Surrogate-model predictions for materials that may not exist

ML-r2SCAN with HSE06 band edges predicts that ZrSi2 on top of ZnSe(110) (remark: this method failed a lab check) has an electron Schottky barrier of 0.79 eV.
ML-r2SCAN with HSE06 band edges gives Ti4P3 on top of c-BN(110) (remark: this method failed a lab check) an electron Schottky barrier of 3.20 eV.
ML-r2SCAN with HSE06 band edges predicts that LaC2 on top of Si(111) (remark: this method failed a lab check) has an electron Schottky barrier of 0.35 eV.
ML-r2SCAN with HSE06 band edges gives ZrGa2 on top of CdS(000-1) (remark: this method failed a lab check) an electron Schottky barrier of 0.37 eV.
ML-r2SCAN with HSE06 band edges predicts that Er5Si3 on Ga2AsP(001) (remark: this method failed a lab check; 4f levels left out) has an electron Schottky barrier of 0.71 eV.
ML-r2SCAN with HSE06 band edges gives Cu2Sb on top of 4H-SiC(0001) (remark: this method failed a lab check) an electron Schottky barrier of 1.32 eV.
ML-r2SCAN with HSE06 band edges gives RuB2 on top of CdSe(0001) (remark: this method failed a lab check) an electron Schottky barrier of -0.37 eV.
ML-r2SCAN with HSE06 band edges predicts that Pt3Pb on top of InGaAs2(001) (remark: this method failed a lab check) has an electron Schottky barrier of 0.04 eV.
ML-r2SCAN with HSE06 band edges gives NbPt2 on top of Si(100), with In segregation (remark: this method failed a lab check) an electron Schottky barrier of 0.64 eV.
ML-r2SCAN with HSE06 band edges gives Sn on β-Ga2O3(010) (remark: this method failed a lab check) an electron Schottky barrier of 0.76 eV.
ML-r2SCAN with HSE06 band edges gives ScNi on GaSb(001) (remark: this method failed a lab check) an electron Schottky barrier of 0.14 eV.
ML-r2SCAN with HSE06 band edges gives ErS on top of SiGe(100) (remark: this method failed a lab check; 4f levels left out) an electron Schottky barrier of 0.78 eV.
ML-r2SCAN with HSE06 band edges predicts that ScNiGa2 on top of AlP(110) (remark: this method failed a lab check) has an electron Schottky barrier of 0.52 eV.
ML-r2SCAN with HSE06 band edges gives NbIr on top of ZnSe(110) (remark: this method failed a lab check) an electron Schottky barrier of 0.78 eV.
ML-r2SCAN with HSE06 band edges gives YGa2 on top of BAs(110) (remark: this method failed a lab check) an electron Schottky barrier of 1.52 eV.
ML-r2SCAN with HSE06 band edges gives ErH2 on top of GaP(100) (remark: this method failed a lab check; 4f levels left out) an electron Schottky barrier of 0.79 eV.